Hf (0001)/monolayer MoTe2 contact by ML-r2SCAN+rVV10 -> work of separation without relaxation 1.57 J/m^2